Calculated results with some random noise added

crystal & system & functional & remark & (-2/-4) level measured from the valence band maximum [eV] \\
\hline
monoclinic HfO2 & Ba on Hf's site next to C on O's site & approximate HSE06 & Ba_Hf–C_O(-2) has rearranged away from the named sites; the host may rearrange around Ba_Hf–C_O(-2) & 4.74 \\